A fitted model's guesses for possibly hypothetical materials (not simulated directly).

R-3m Ba2PCl(0001) on P-1 HfZrO4(001) [baddeleyite (001)] | ML-r²SCAN+rVV10 (remark: this method failed a lab check) | work of separation 0.75 J m-2
cubic PtSn<sub>2</sub>(111)/cubic NaCl(100) stack | ML-r²SCAN+rVV10 (remark: this method failed a lab check) | work of separation 0.25 J m-2
trigonal BeF<sub>2</sub>(10-10)/tetragonal Si<sub>3</sub>Ge(110) [diamond structure (100)] stack | ML-r²SCAN+rVV10 (remark: this method failed a lab check) | work of separation 0.87 J m-2
Pm-3m KMgF3(110) on R-3c NdAlO3(10-14), fit 2 | ML-r²SCAN+rVV10 (remark: this method failed a lab check) | work of separation 2.48 J m-2
cubic YB<sub>12</sub>(111)/orthorhombic AlGaN<sub>2</sub>(010) [wurtzite (10-10)] stack | ML-r²SCAN+rVV10 (remark: this method failed a lab check) | work of separation 3.11 J m-2
hexagonal CaAgP(10-10)/orthorhombic MgTe<sub>2</sub>O<sub>5</sub>(010) stack | ML-r²SCAN+rVV10 (remark: this method failed a lab check) | work of separation 1.32 J m-2
Cmcm InVO4(010) on R-3m YOF(0001) | ML-r²SCAN+rVV10 (remark: this method failed a lab check) | work of separation 0.69 J m-2
MgCu2-type YPt<sub>2</sub>(100)/α-B<sub>6</sub>O(01-12) stack | ML-r²SCAN+rVV10 (remark: this method failed a lab check) | work of separation 3.31 J m-2
Fm-3m LiBr(100) on I4/mcm Zr2Si(001) | ML-r²SCAN+rVV10 (remark: this method failed a lab check) | work of separation 1.04 J m-2
cubic TiC(100)/face-centered cubic Pd(111) stack | ML-r²SCAN+rVV10 (remark: this method failed a lab check) | work of separation 3.19 J m-2
Fm-3m Pt(111) on Fm-3m Na2Se(110), fit 3 | ML-r²SCAN+rVV10 (remark: this method failed a lab check) | work of separation 1.27 J m-2
Fd-3m C(100) on P42/mmc PtS(112) | ML-r²SCAN+rVV10 (remark: this method failed a lab check) | work of separation 2.72 J m-2
I-42d AgInSe2(110) on I222 Ag2BaSnSe4(010) | ML-r²SCAN+rVV10 (remark: this method failed a lab check) | work of separation 0.54 J m-2
cubic RuAl(100)/tetragonal InGaAs<sub>2</sub>(001) [zincblende (100)] stack | ML-r²SCAN+rVV10 (remark: this method failed a lab check) | work of separation 3.74 J m-2
hexagonal Cr<sub>2</sub>AlC(0001)/cubic K<sub>2</sub>SiF<sub>6</sub>(111) stack | ML-r²SCAN+rVV10 (remark: this method failed a lab check) | work of separation 0.22 J m-2
face-centered cubic Pt(100)/tetragonal KrF<sub>2</sub>(101) stack | ML-r²SCAN+rVV10 (remark: this method failed a lab check) | work of separation 1.91 J m-2
Co2Si-type Ni<sub>2</sub>Ge(101)/orthorhombic Sr<sub>2</sub>Si(010) stack | ML-r²SCAN+rVV10 (remark: this method failed a lab check) | work of separation 2.19 J m-2
tetragonal AgAuF<sub>4</sub>(100)/PbFCl-type NdSF(001) stack | ML-r²SCAN+rVV10 (remark: this method failed a lab check) | work of separation 1.20 J m-2
LaCrO3 (001) on Bi2Se3 (0001) | ML-r²SCAN+rVV10 (remark: this method failed a lab check) | work of separation 0.47 J m-2
D0a Cu<sub>3</sub>Al(001)/cubic CaS(100) stack | ML-r²SCAN+rVV10 (remark: this method failed a lab check) | work of separation 0.82 J m-2
P4/mbm V3B2(100) on P63/mmc SrIn2P2(0001) | ML-r²SCAN+rVV10 (remark: this method failed a lab check) | work of separation 2.98 J m-2
W5Si3-type V<sub>5</sub>Si<sub>3</sub>(100)/monoclinic HfTe<sub>3</sub>(001) stack | ML-r²SCAN+rVV10 (remark: this method failed a lab check) | work of separation 2.20 J m-2
hexagonal CdS(10-10)/orthorhombic MoO<sub>3</sub>(100) stack | ML-r²SCAN+rVV10 (remark: this method failed a lab check) | work of separation 0.24 J m-2
cubic HfN(100)/anti-K2NiF4-type Ca<sub>4</sub>P<sub>2</sub>O(001) stack | ML-r²SCAN+rVV10 (remark: this method failed a lab check) | work of separation 0.95 J m-2